Estimates for ideal, clean interfaces

According to ML-r2SCAN+rVV10, hexagonal SrCuAs(0001) on a cubic PbS(111) substrate has a W$_{sep}$ of 2.05 J/m2.

At the ML-r2SCAN+rVV10 level, Cmcm ZrSi(010) on F-43m CdS(100) (remark: this method failed a lab check: work of separation) shows a W$_{sep}$ of 1.51 J/m2.

According to ML-r2SCAN+rVV10, Ag(001) on B-ended TaB2(0001) (aluminium diboride structure) (remark: this method has passed no lab check, and failed one on pairs that react) has a W$_{sep}$ of 2.23 J/m2.

According to ML-r2SCAN+rVV10, C2/m TaSb2(10-1) on F-43m BeSe(100) (remark: this method failed a lab check: work of separation) has a W$_{sep}$ of 0.44 J/m2.

According to ML-r2SCAN+rVV10, Imma BaAg2(011) on R-3m LaCuO2(01-12) (remark: this method failed a lab check: work of separation) has a W$_{sep}$ of 0.81 J/m2.

According to ML-r2SCAN+rVV10, cubic TiCoSb(100) on an orthorhombic SrSnO$_{3}$(010) substrate has a W$_{sep}$ of 2.3 J/m2.

According to ML-r2SCAN+rVV10, Fe(110) in contact with fluorite-type BaF$_{2}$(110) (remark: this method failed a lab check: a work of adhesion's change between two substrates) has a W$_{sep}$ of 0.51 J/m2.

At the ML-r2SCAN+rVV10 level, tetragonal CuAu(110) on a hexagonal ThNi$_{2}$(10-11) substrate shows a W$_{sep}$ of 3.1 J/m2.

According to ML-r2SCAN+rVV10, cubic Ag(100) on a cubic HoMg(100) substrate has a W$_{sep}$ of 2.26 J/m2.

According to ML-r2SCAN+rVV10, cubic Ir$_{2}$P(110) on a tetragonal PrSF(001) substrate (remark: this method failed a lab check: work of separation) has a W$_{sep}$ of 1.44 J/m2.

At the ML-r2SCAN+rVV10 level, Pm-3m LiTl(111) on P-3m1 Ba5Nb4O15(0001) (remark: this method failed a lab check: work of separation) shows a W$_{sep}$ of 1.42 J/m2.

At the ML-r2SCAN+rVV10 level, Pt(001) in contact with scheelite-type LiYF$_{4}$(112) (remark: this method failed a lab check: a work of adhesion's change between two substrates) shows a W$_{sep}$ of 0.51 J/m2.